Sc4HfNi5 [P4/mmm] was studied in ML-r²SCAN, where its root mean square (RMS) electron velocity on the Fermi surface equals 5.16 ×10⁵ m/s.

cubic GaN(110)/cubic GaAs(111)B, coincidence cell 2 was studied in ML-r2SCAN+rVV10 with HSE06 band edges, where its CBO (GaN − GaAs) equals 0.26 eV.

Within ML-r²SCAN, YNiPtSi2 [I-4m2] is found to have an ε2 at 2 eV excluding the intraband (Drude) term of 10.6.

RbCa2Cl5 [Immm] was studied in ML-r2SCAN+rVV10 shifted to the HSE06 gap, where its n∞ equals 1.66.

Ca2MgCu4Ge3 [P-4m2] was studied in ML-r²SCAN, where its dip reflectivity R_dip equals 36.2 %.

La2ScMg [P4mm] was studied in ML-r²SCAN, where its smallest principal plasma frequency equals 1.98 eV.

Within ML-r²SCAN, a FePdSb4(101) slab [P2/m] is found to have a tensile surface stress τ averaged over in-plane directions of 0.36 N/m.

Within ML-r²SCAN, Rb4SrU3O12 [Im-3m] is found to have a band strength A of the most intense IR absorption of 9736 km/mol.